Estimated by a model fitted to DFT

| crystal | method | remark | W_sep [J/m2] |
|---|---|---|---|
| cubic Pd₁₆S₇(110)/cubic SrCl₂(110) interface | ML-r2SCAN+rVV10 | this method failed a lab check: work of separation | 0.85 |